Machine-learning estimates, not calculations

Crystal, Theory, Remark, Result
Rh(111) on InTaO4(010) (wolframite structure), surrogate r²SCAN+rVV10, this method failed a lab check: a work of adhesion's change between two substrates, separation work 1.54 J m⁻²
hexagonal BaAgSb(112̄0) deposited on ε-ZnO₂H₂(010), surrogate r²SCAN+rVV10, -, ideal work of separation (W_sep) 1.26 J m⁻²
cubic niobium-tin(100) deposited on body-centered cubic sodium(100), surrogate r²SCAN+rVV10, -, ideal work of separation (W_sep) 1.18 J m⁻²
D0a Cu₃Al(100) deposited on cubic Co₂MnSi(111), surrogate r²SCAN+rVV10, -, ideal work of separation (W_sep) 3.48 J m⁻²
orthorhombic platinum digermanide (101) deposited on cubic calcium sulfide (100), surrogate r²SCAN+rVV10, this method failed a lab check: work of separation, ideal work of separation (W_sep) 0.74 J m⁻²
MgCu2-type YNi₂(111) deposited on rhombohedral manganese titanate (0001), surrogate r²SCAN+rVV10, this method failed a lab check: work of separation, ideal work of separation (W_sep) 3 J m⁻²
rhombohedral ferric oxide (011̄2) deposited on monoclinic niobium pentoxide (100), surrogate r²SCAN+rVV10, -, ideal work of separation (W_sep) 2.42 J m⁻²
Cu3Au-type VIr₃(111) deposited on hexagonal magnesium(0001), surrogate r²SCAN+rVV10, -, ideal work of separation (W_sep) 3.28 J m⁻²
P4/mmm Sr2Nb5O9(001) on P4/mbm V3B2(100), surrogate r²SCAN+rVV10, -, ideal work of separation (W_sep) 3 J m⁻²
hexagonal Pm(0001) deposited on C11b TaNi₂(110), surrogate r²SCAN+rVV10, -, ideal work of separation (W_sep) 3.4 J m⁻²
hexagonal LiPd(0001) deposited on orthorhombic hafnium monosilicide (001), surrogate r²SCAN+rVV10, -, ideal work of separation (W_sep) 3.58 J m⁻²
body-centered cubic vanadium(110) deposited on rhombohedral perovskite cesium germanium iodide (112̄0), surrogate r²SCAN+rVV10, this method failed a lab check: work of separation, ideal work of separation (W_sep) 1.72 J m⁻²